# Learned estimates of DFT results for possibly hypothetical materials (not calculations)

[ML-r2SCAN with HSE06 band edges] TbSF (space group P4/nmm, #129), magnesium substituting for terbium (remark: further charges may be stable; 4f levels left out): (0/-) CTL above the VBM = 0.35 eV
[ML-r²SCAN] Pd2MoGa2La2C2N (space group Pm, #6): estimated bandgap = 0.00 eV
[ML-r2SCAN+rVV10 with HSE06 band edges] Sc2S3 (001) with a BeTe (110) overlayer: valence band offset of the film with respect to the substrate = 1.25 eV
[ML-HSE06] Mo3Y2Ba6O18 (space group R-3m, #166): electronic part of the relative permittivity (εel) = 4.29
[ML-r2SCAN+rVV10] monolayer GeSe on ZrSiSe: unrelaxed work of separation W_sep = 0.35 J m⁻²
[ML-r2SCAN+rVV10] Im-3m K(100) on Pnma TiB(101) (remark: this method failed a lab check): work of interfacial separation = 0.95 J m⁻²
[ML-r2SCAN+rVV10] C12H16N6O6 (space group P21/c, #14): electron band mass = 6.6 mₑ
[ML-HSE06 on a learned potential's paths] CrSbTe3 (space group P2/m, #10), Va_{Cr} migration, ion charge: 3, path: the easiest: diffusion energy barrier = 1.60 eV
[ML-r2SCAN with HSE06 band edges] NbIr3 on InAlP2(001) (remark: this method failed a lab check): n-type Schottky barrier = 1.02 eV
[ML-r2SCAN+rVV10] BaF2 (110)/NaRhO2 (10-14) (remark: this method failed a lab check): work of interfacial separation = 0.66 J m⁻²
[ML-r²SCAN] glassy Sn–Ge–Sb (38 at.% Sn, 24 at.% Ge and 38 at.% Sb) (remark: a learned potential made the glass): low-frequency dielectric constant = 31.7
[ML-HSEsol] SnMgMn2Se4 (space group I-42m, #121): estimated bandgap = 1.35 eV
[ML-r2SCAN+rVV10 with HSE06 band edges] Ca3WO6 (10-1) contacted by Ni5Ge3 (100) (remark: this method failed a lab check): n-type Schottky barrier = 1.09 eV
[ML-r2SCAN+rVV10 with HSE06 band edges] interface between Pb (001) and HfSiO4 (101): n-type Schottky barrier = 3.62 eV
[ML-HSE06] Ag2ZnI4 (space group Pmn21): estimated bandgap = 3.11 eV
[ML-HSE06] TiBaGe2O7 (space group C2, #5): estimated bandgap = 4.77 eV
[ML-r²SCAN] amorphous Ta83Ge9Fe8 (remark: a learned potential made the glass; the modulus is about 15% above a fully relaxed glass's): Young's modulus = 147 GPa
[ML-r²SCAN] zirconium (space group P6/mmm, #191), dilute Al solute: impurity solution energy relative to its pure element = -0.75 eV
[ML-r2SCAN+U] BaGd3Ni2Pt2O12 (space group P-3): K0 = 168 GPa
[ML-r²SCAN] (110)-oriented Au3Mo2V9LiN6 surface (space group Cmmm, #65): vacuum work function = 3.91 eV
[ML-rev-vdW-DF2] Ir2Sn2In2NbSc (space group P-4m2, #115): formation energy = -0.35 eV per atom
[ML-r²SCAN] amorphous SiO2/HfO2 with an oxide layer of 75% Sm and 25% La (remark: a learned potential made the glass; this method failed a lab check; the HfO2 is largely crystalline): ΔVth = -0.537 V
[ML-r2SCAN on a learned potential's paths] Ca3CoC3N3 (space group I-4, #82), Ca_{i} migration, ion charge: 2, path: the easiest: diffusion energy barrier = 0.73 eV
[ML-r²SCAN] CaB12Br12 (space group C2/c, #15): electron band mass = 1.22 mₑ
[ML-HSE06 on a learned potential's paths] CuNaPO4 (space group P21/c, #14), Va_{O} migration, ion charge: -2, path: the easiest: diffusion energy barrier = 0.64 eV
[ML-r2SCAN+rVV10] glassy IWO (W:In = 66:34) (remark: a learned potential made the glass): volumetric mass density = 6.03 g/cm^3
[ML-HSE06 + spin-orbit coupling] junction between AlAs1−xSbx (x = 0.8125) and GaAs1−xSbx (x = 0.875) on a (001) In0.15Ga0.85As substrate (remark: this method failed a lab check): valence band offset of the first layer with respect to the second layer = -0.51 eV
[ML-r2SCAN with HSE06 band edges] Mg5B3O9F (space group Pnma, #62), vacant fluorine site (remark: further charges may be stable): (0/-) CTL above the VBM = 5.57 eV
[ML-r2SCAN+rVV10] Ca2Te2Mo3Se3S3 (space group P1, #1): mean κ_lat at 300 K with no phonon–isotope scattering (r2SCAN phonon BTE) = 3.5 W/mK
[an ML model of the study of adsorption in HSE06+D4 (starting from r2SCAN+rVV10's structures)] (112)-oriented SnIn2MgN4 surface (space group I-4, #82): S adsorption energy (HSE06+D4) = -1.44 eV
[an ML model of a learned potential] glassy GeTaON (22.2 at.% Ge, 12.5 at.% Ta, 45.1 at.% O and 20.3 at.% N): volumetric mass density = 5.31 g/cm^3
[ML-r2SCAN+rVV10] SnS (100)/LiAlGe (100) (remark: this method failed a lab check): work of interfacial separation = 0.83 J m⁻²